## ZnAl2H8 in #70
ML-r²SCAN results
total IR intensity: 11860 km/mol

## Cu2LuDyO4 in #10
ML-r²SCAN results
total IR intensity: 4283 km/mol

## LiCaYSbAs in #36
ML-r2SCAN+rVV10 and r2SCAN results
total IR intensity: 1922 km/mol

## InLi2CsTe3 in #62
ML-r²SCAN results
total IR intensity: 1365 km/mol

## SnGa2BaSeS3 in #1
ML-r2SCAN+rVV10 and r2SCAN results
total IR intensity: 2556 km/mol

## SiZn2 in #205
ML-r²SCAN results
total IR intensity: 1186 km/mol

## K3AsSe4 in R3c
ML-r2SCAN+rVV10 and r2SCAN results
total IR intensity: 881 km/mol

## CoLi8O6 in #185
ML-r2SCAN+U and HSE06 results
total IR intensity: 7090 km/mol

## K3SbS4 in #161
ML-r2SCAN+rVV10 and r2SCAN results
total IR intensity: 1528 km/mol

## AgGa5S8 in P-4
ML-r2SCAN+rVV10 and r2SCAN results
total IR intensity: 4141 km/mol

## C4H4CuB4O6 in #53
ML-r2SCAN+rVV10 and HSE06 results
total IR intensity: 7321 km/mol

## BaAlO4B in #56
ML-r²SCAN results
total IR intensity: 5016 km/mol